# A fitted model's guesses for materials that may not exist

At the ML-r²SCAN level, Sr3Zn8Ge (Pm) shows a plasma frequency of 3.40 eV.
At the ML-r²SCAN level, CaV$_4$Al$_2$ (R$\bar{3}$m) shows a plasma frequency of 2.27 eV.
At the ML-r²SCAN level, CaZr2Sc8Fe2Pt3 (I4/mmm) shows a plasma frequency of 2.46 eV.
At the ML-r²SCAN level, V$_3$IrPt$_2$ (P4/mmm) shows a plasma frequency of 4.68 eV.
At the ML-r²SCAN level, Pt$_2$TiAl (Pmmm) shows a plasma frequency of 4.98 eV.
At the ML-r²SCAN level, SrIrO$_3$ (P6$_3$22) shows a plasma frequency of 1.94 eV.
According to ML-r2SCAN+rVV10, Ca$_6$InCo$_3$Bi$_2$Pd$_4$ (R$\bar{3}$m) has a plasma frequency of 2.07 eV.
According to ML-r²SCAN, CaNi2CuGa4 (R-3m) has a plasma frequency of 5.38 eV.
At the ML-r²SCAN level, Ca6Ni2Pd (Immm) shows a plasma frequency of 2.35 eV.
At the ML-r²SCAN level, Th$_2$CuAl (P$\bar{4}$3n) shows a plasma frequency of 2.84 eV.
At the ML-r²SCAN level, AcMn2GeN (Cmcm) shows a plasma frequency of 1.39 eV.
According to ML-r²SCAN, BaY$_4$Ag$_5$ (P4/mmm) has a plasma frequency of 4.14 eV.
At the ML-r²SCAN level, Ni$_3$Rh$_2$ (Immm) shows a plasma frequency of 5.95 eV.
According to ML-r²SCAN, SrAl$_2$ (Fm$\bar{3}$m) has a plasma frequency of 3.94 eV.
At the ML-r²SCAN level, WTeSe (F-43m) shows a plasma frequency of 1.19 eV.
At the ML-r²SCAN level, Y$_3$Mg$_2$Pd$_4$ (C2/m) shows a plasma frequency of 3.84 eV.
According to ML-r²SCAN, La$_3$Sc$_3$IrIn$_2$ (P$\bar{6}$2m) has a plasma frequency of 2.16 eV.
At the ML-r²SCAN level, ordered Ca$_3$Y$_2$Mg$_{0.75}$Zn$_{0.25}$Cu$_4$ (Amm2) shows a plasma frequency of 2.61 eV.
According to ML-r²SCAN, SrLaPdZn (Amm2) has a plasma frequency of 3.23 eV.
At the ML-r²SCAN level, LaFeCu4 (P-6m2) shows a plasma frequency of 3.30 eV.
At the ML-r2SCAN+rVV10 level, SrBi2Cu2O4Se2 (I4/mmm) shows a plasma frequency of 2.40 eV.
According to ML-r²SCAN, TiOsTe (Pnma) has a plasma frequency of 1.58 eV.
According to ML-r²SCAN, Y$_{18}$Zn$_3$PSe$_6$S$_8$ (P1) has a plasma frequency of 2.30 eV.
At the ML-r²SCAN level, Li4Ir5In (Pnnm) shows a plasma frequency of 5.95 eV.